Estimates, from a fitted model

For each compound: ML-estimated Debye temperature [kelvin]; ML-estimated bulk modulus [GPa]; ML-estimated thermal conductivity [W/(m K)]
Mo4O 361 267 20.0
SrGdAgTe2.55S0.45 (Pnma, no. 62) 188 42.2 0.70
Mn6Ge2O 369 91 5.4
Mo3Nd2Si3 351 129 8.1
CuIr2Te3.94S0.06 161 83 3.67
YNi2Pb 240 98 13.4
BaFe2 182 44.8 5.4
Bi5La3O12 273 64 1.17